Estimates for ideal, clean interfaces

We ran estimated r2SCAN+rVV10 on a Be(0001) coating on WB(112) (α-MoB structure) (remark: this method has passed no lab check, and failed one on pairs that react) and found that its work of separation is 3.51 J/m².